These calculated values have been blurred a little, so none is exact

[approximate HSE06] 4H-SiC in P63mc, O interstitial immediately neighbouring B substituting for Si (remark: B_Si–O_i(+1) can rearrange into a lower defect; B_Si–O_i can rearrange into a lower defect): thermodynamic charge transition level (+1/0) from the valence band = 0.78 eV